| Compound | Space group | Theory | Remark | Result |
|---|---|---|---|---|
| Cu3Au(111) on MoSi2(101) (molybdenum disilicide structure) | - | ML-r²SCAN+rVV10 | this method failed a lab check | Young–Dupré contact angle 27 ° |
| hexagonal ZnO(11-20) on a cubic KBr(100) substrate | - | ML-r²SCAN+rVV10 with HSE06 band edges | - | electron barrier from KBr into ZnO -2.35 eV |
| SrNiZn3 | Cmcm, #63 | ML-r2SCAN | - | ε_2 at 1.5 eV excluding the intraband (Drude) term 21.9 |
| Pt4Ag3Fe5 | P-62m, #189 | ML-PBEsol | - | E-modulus 149 GPa |
| Ca2Mn | I4/mcm, #140 | ML-r2SCAN | - | average interband contribution to Im(ε) in the 800–2500 nm range 29.7 |
| BaAg2GeSeS3 | P1, #1 | ML-r²SCAN+rVV10 shifted to the HSE06 gap | - | maximum theoretical PV efficiency for a 0.5-micrometer-thick absorber (direct absorption only) 6.9 % |
| NdTeCl | P4/nmm, #129 | ML-r²SCAN+rVV10 shifted to the HSE06 gap | - | refractive index in the long-wavelength limit 2.83 |
| Ca3YCu8 | R3m | ML-r2SCAN | - | E-modulus 72 GPa |
| Mg4AuBi2 | R-3m, #166 | ML-r²SCAN+rVV10 | - | product of resistivity and mean free path 24.1 ×10⁻¹⁶ Ω m² |
| Ti7In7Cu3Ni7Se4S21 | P4mm | ML-r2SCAN | - | product of resistivity and mean free path 113 ×10⁻¹⁶ Ω m² |
| Ag3Ge5P6 | I-43m, #217 | ML-r2SCAN | - | elastic stiffness constant C11 132 GPa |
| VRuCo | Imma | ML-r2SCAN | - | lowest plasmon energy 10.9 eV |